Ca3Mg8Zn3 (space group Immm) by ML-r2SCAN → 450 nm reflectance 74 %